# Output of a DFT surrogate for real and hypothetical materials (not first-principles results)

Sr5Zn3Cu2Ge10Au5 (P4/mmm) was studied in ML-r2SCAN meta-GGA, where its 13 component of the elastic stiffness tensor in Voigt notation equals 60 GPa. Within ML-r2SCAN meta-GGA, Ti4Fe5Ga (No. 123) is found to have a R at λ = 650 nm of 56 %.